These calculated values have been blurred a little, so none is exact.

Using approximate PBE0, we find that the binding energy Eb (N(O)[+2] + Va(O)[+2] -> (N(O)-Va(O))[+4], positive if bound) for a N-for-O substitution complexed with a vacant O site (N(O)–Va(O)) in zircon (ZrSiO4) (remark: N_O–v_O(+4) may not be converged) is about -0.6 eV.
Checked the approximate HSE06 binding energy Eb (p-type limit, EF = Ev, positive if bound) for a Ca-for-Al substitution complexed with H in an interstitial position (Ca(Al)–H(i)) in corundum (Al2O3) and got -0.04 eV.
Applied to a Ca-for-Hf substitution complexed with a W-for-Hf substitution (Ca(Hf)–W(Hf)) in monoclinic HfO2, approximate r²SCAN gives the binding energy Eb (Ca(Hf)[−2] + W(Hf)[+1] -> (Ca(Hf)-W(Hf))[−1], positive if bound) as about 0.52 eV.
For reference, the approximate HSE06 binding energy Eb (n-type limit, EF = Ec, positive if bound) for substitutional As complexed with substitutional S (As(Ge)–S(Ge)) in Ge-I is about 0.98 eV.
In the case of a C antisite on the Si site complexed with a C antisite on the Si site (C(Si)–C(Si)) in beta-SiC, the binding energy Eb (C(Si)[0] + C(Si)[0] + h⁺ -> (C(Si)-C(Si))[+1], positive if bound) from approximate HSE06 is 0.51 eV.
Approximate r²SCAN binding energy Eb (Be(Ga)[−1] + Ge(Ga)[+1] -> (Be(Ga)-Ge(Ga))[0], positive if bound) for a Be-for-Ga substitution complexed with a Ge-for-Ga substitution (Be(Ga)–Ge(Ga)) in wurtzite GaN: 0.58 eV.
For the binding energy Eb (Sc(Si)[−1] + Va(Si)[−3] -> (Sc(Si)-Va(Si))[−4], positive if bound) of a Sc-for-Si substitution complexed with a vacant Si site (Sc(Si)–Va(Si)) in 4H-SiC (remark: Sc_Si–v_Si(-4) may not be converged; Sc_Si–v_Si can rearrange into a lower defect; v_Si can rearrange into a lower defect), approximate HSE06 yields -0.64 eV.
Property: binding energy Eb (EF = Ev + Eg/2, positive if bound); system: a F-for-C substitution complexed with a P-for-Si substitution (F(C)–P(Si)) in 4H-SiC; approximate HSE06 value: 0.19 eV.
For a Ga-for-Al substitution complexed with a vacant Al site (Ga(Al)–Va(Al)) in alpha-Al2O3 (R-3c, #167) (remark: Ga_Al–v_Al can rearrange into a lower defect; v_Al can rearrange into a lower defect), approximate HSE06 gives the binding energy Eb (Ga(Al)[0] + Va(Al)[−1] -> (Ga(Al)-Va(Al))[−1], positive if bound) as about -0.32 eV.
Result for a N-for-O substitution complexed with a vacant Y site (N(O)–Va(Y)) in cubic Y2O3, approximate r²SCAN level, binding energy Eb (N(O)[+4] + Va(Y)[0] -> (N(O)-Va(Y))[+4], positive if bound): 4.81 eV.
With approximate HSE06, the binding energy Eb (EF = Ev + Eg/2, positive if bound) for an Al-for-B substitution complexed with a B antisite on the N site (Al(B)–B(N)) in hexagonal BN is about 0.7 eV.
For a Sn-for-Ga substitution complexed with an O self-interstitial (Sn(Ga)–O(i)) in monoclinic InGaZnO4 (P2/m, #10, ordered alloy phase) (remark: Sn_Ga–O_i(+1) is lower with its parts further apart), the binding energy Eb (p-type limit, EF = Ev, positive if bound) at the approximate HSE06 level of theory is about -1.0 eV.
The approximate HSE06 binding energy Eb (n-type limit, EF = Ec, positive if bound) for a Si-for-As substitution complexed with H in an interstitial position (Si(As)–H(i)) in cubic BAs (F-43m, #216) is about -0.21 eV.
Within approximate r²SCAN, the binding energy Eb (C(B)[+1] + O(N)[+1] -> (C(B)-O(N))[+2], positive if bound) for a C-for-B substitution complexed with an O-for-N substitution (C(B)–O(N)) in h-BN comes to about -2.18 eV.
